Machine-learning estimates, not calculations

compound  symmetry  case  theory  result
c-boron nitride  -  Si_B-Li_i complex  surrogate HSE06  pairing energy for Fermi level at the valence band maximum (energy released on pairing) -0.57 eV
titanium disilicide  Fddd, orthorhombic  Re–vacancy pair moving on the Si sublattice, C54  estimated r2SCAN  migration barrier 1.93 eV